1. crystalline Zr3TaN4 deposited on Al2O3, with 7 interfacial O atoms per nm²: ML-r²SCAN (remark: a learned potential made the glass) rigid work of separation 4.2 J/m^2
2. crystalline Nb3YN4 deposited on HfO2, with 7 interfacial O atoms per nm²: ML-r²SCAN (remark: a learned potential made the glass) rigid work of separation 4.4 J/m^2
3. largely disordered Lu3Nb deposited on SiO2: ML-r²SCAN (remark: a learned potential made the glass) rigid work of separation 4.1 J/m^2
4. crystalline Ni3Rh deposited on ZrO2: ML-r²SCAN (remark: a learned potential made the glass) rigid work of separation 1.5 J/m^2